Estimates, from a fitted model

# ML-estimated electrical resistivity [μΩ cm]; ML-estimated bulk modulus [GPa]; ML-estimated tensile modulus [GPa]; ML-estimated formation enthalpy [eV/atom]
NbTe<sub>5</sub>Pd: 38 39.2 48.2 -0.38
Co1.74Pt0.26: 10 197 226 -0.06
vanadium silicide VSi: 58 176 285 -0.52
GeBMo<sub>3</sub>: 56 261 322 -0.31
cobalt boride CoB<sub>2</sub>: 37 255 343 -0.19
tetragonal intermetallic Tb<sub>2</sub>Ga<sub>8</sub>Fe (space group P4/mmm, No. 123): 33 83 123 -0.46
intermetallic TbAl<sub>2</sub>Pd<sub>2</sub>: 30 114 91 -0.92
potassium sodium cobalt selenide K<sub>0.9405</sub>Na<sub>0.0095</sub>Co<sub>1.86</sub>Se<sub>2</sub>: 240 38.1 47.6 -0.61
tetragonal TmP<sub>2</sub>Ru<sub>2</sub> (space group I4/mmm, No. 139): 45 158 245 -1.05
B<sub>2</sub>Mn<sub>2</sub>Ti: 59 206 386 -0.66
intermetallic Al<sub>4</sub>Ga<sub>5</sub>: 11 67 77 -0.03
strontium copper phosphide SrCu<sub>4</sub>P<sub>2</sub>: 32 87 117 -0.46
hexagonal intermetallic TiHfInAl (space group P6<sub>3</sub>/mmc, No. 194): 41 103 166 -0.36
Ti<sub>2</sub>Sb<sub>2</sub>N: 130 88 111 -0.85
intermetallic CrIn<sub>3</sub>: 59 64 77 0.01
magnesium nickel arsenide MgNi<sub>2</sub>As<sub>2</sub>: 34 98 96 -0.43